Properties predicted by machine learning for real and hypothetical materials (not calculations)

ML-r2SCAN+rVV10 with HSE06 band edges run on monoclinic HfTe3(001)/grossite CaAl4O7(110) contact (remark: this method failed a lab check) finished: hole barrier = 1.9 eV
ML-r2SCAN+rVV10 with HSE06 band edges run on cubic TiN(100)/cubic CaO(100) contact, fit 2 (remark: this method failed a lab check) finished: hole barrier = 3.6 eV
ML-r2SCAN+rVV10 with HSE06 band edges run on hexagonal Zn(0001)/enargite-type Cu3PSe4(010) contact (remark: this method failed a lab check) finished: hole barrier = 0.7 eV
ML-r2SCAN+rVV10 with HSE06 band edges run on full-Heusler Co2MnGe(100)/cubic Si(100) contact (remark: this method failed a lab check) finished: hole barrier = 0.6 eV
ML-r2SCAN+rVV10 with HSE06 band edges run on 3C-Ag(111)/zircon-type CaCrO4(110) contact (remark: this method failed a lab check) finished: hole barrier = 3.4 eV
ML-r2SCAN+rVV10 with HSE06 band edges run on P6/mmm LaCu2(10-11) on P4/nmm PrOI(001) (remark: this method failed a lab check; 4f levels left out) finished: hole barrier = 3.7 eV
ML-r2SCAN+rVV10 with HSE06 band edges run on cubic ScAl3(100)/orthorhombic perovskite BaTiO3(010) contact (remark: this method failed a lab check) finished: hole barrier = 3.4 eV
ML-r2SCAN+rVV10 with HSE06 band edges run on hexagonal Zr(10-11)/tetragonal SnO2(110) contact (remark: this method failed a lab check) finished: hole barrier = 3.4 eV
ML-r2SCAN+rVV10 with HSE06 band edges run on tetragonal Ta2B(101)/monoclinic In6S7(001) contact (remark: this method failed a lab check) finished: hole barrier = 0.7 eV
ML-r2SCAN+rVV10 with HSE06 band edges run on Pnma HfSi(210) on P21/m TiS3(001) (remark: this method failed a lab check) finished: hole barrier = 0.8 eV
ML-r2SCAN+rVV10 with HSE06 band edges run on Pm-3m Fe4N(110) on Pbcn AlTaO4(010) (remark: this method failed a lab check) finished: hole barrier = 4.0 eV
ML-r2SCAN+rVV10 with HSE06 band edges run on tetragonal TiAlN2(001) [rock salt (100)]/tetragonal TeO2(100) contact (remark: this method failed a lab check) finished: hole barrier = 2.8 eV
ML-r2SCAN+rVV10 with HSE06 band edges run on P21212 Pd7Se4(010) on P63mc AlN(10-10) (remark: this method failed a lab check) finished: hole barrier = 2.3 eV
ML-r2SCAN+rVV10 with HSE06 band edges run on cubic La(111)/orthorhombic Sn2S3(001) contact (remark: this method failed a lab check) finished: hole barrier = 0.9 eV
ML-r2SCAN+rVV10 with HSE06 band edges run on TiSi2(111) [Fddd]/orthorhombic Sr2In2O5(100) contact, fit 2 (remark: this method failed a lab check) finished: hole barrier = 1.9 eV
ML-r2SCAN+rVV10 with HSE06 band edges run on P-6m2 NbN(10-12) on F-43m ZnSe(110) (remark: this method failed a lab check) finished: hole barrier = 1.7 eV
ML-r2SCAN+rVV10 with HSE06 band edges run on C49 ZrSi2(001)/orthorhombic MgTi2O5(001) contact (remark: this method failed a lab check) finished: hole barrier = 3.8 eV
ML-r2SCAN+rVV10 with HSE06 band edges run on tetragonal TiSb2(112)/B3 AlSb(110) contact (remark: this method failed a lab check) finished: hole barrier = 0.6 eV
ML-r2SCAN+rVV10 with HSE06 band edges run on Pm-3m HfIr3(110) on R3c LiTaO3(11-20) (remark: this method failed a lab check) finished: hole barrier = 3.9 eV
ML-r2SCAN+rVV10 with HSE06 band edges run on P4/mbm Ta3B2(100) on Fm-3m CaS(100) (remark: this method failed a lab check) finished: hole barrier = 2.9 eV
ML-r2SCAN+rVV10 with HSE06 band edges run on I4/mmm TaNi2(110) on R-3m CdCN2(01-12) (remark: this method failed a lab check) finished: hole barrier = 1.9 eV
ML-r2SCAN+rVV10 with HSE06 band edges run on α-Co2Si(100)/polar orthorhombic ZrO2(110) contact, fit 3 (remark: this method failed a lab check) finished: hole barrier = 3.6 eV
ML-r2SCAN+rVV10 with HSE06 band edges run on bcc Cs(110)/antifluorite K2Te(111) contact (remark: this method failed a lab check) finished: hole barrier = 2.5 eV
ML-r2SCAN+rVV10 with HSE06 band edges run on CuAu-I-type MnPt(001)/tetragonal Cu2ZnSnSe4(100) contact (remark: this method failed a lab check) finished: hole barrier = 0.6 eV
ML-r2SCAN+rVV10 with HSE06 band edges run on ε-Ni3N(0001)/hexagonal InN(0001)A contact (remark: this method failed a lab check) finished: hole barrier = 1.1 eV
ML-r2SCAN+rVV10 with HSE06 band edges run on Pm-3m MgAu(100) on I-42m Cu2CdGeTe4(001) (remark: this method failed a lab check) finished: hole barrier = 0.4 eV
ML-r2SCAN+rVV10 with HSE06 band edges run on B2 TmTl(100)/half-Heusler ThNiSn(110) contact (remark: this method failed a lab check; 4f levels left out) finished: hole barrier = 0.3 eV
ML-r2SCAN+rVV10 with HSE06 band edges run on hexagonal CrSb(10-10)/cubic SrO(100) contact, fit 2 (remark: this method failed a lab check) finished: hole barrier = 1.2 eV
ML-r2SCAN+rVV10 with HSE06 band edges run on Im-3m W(100) on R-3 NaBiO3(0001) (remark: this method failed a lab check) finished: hole barrier = 3.3 eV
ML-r2SCAN+rVV10 with HSE06 band edges run on monoclinic MoTe2(001)/hexagonal SrIn2P2(0001) contact (remark: this method failed a lab check) finished: hole barrier = 0.1 eV
ML-r2SCAN+rVV10 with HSE06 band edges run on cubic Laves phase MgCu2(100)/monoclinic LaTaO4(100) contact, fit 3 (remark: this method failed a lab check) finished: hole barrier = 4.5 eV
ML-r2SCAN+rVV10 with HSE06 band edges run on tetragonal FeNi(100)/tetragonal Y2Ge2O7(001) contact (remark: this method failed a lab check) finished: hole barrier = 4.5 eV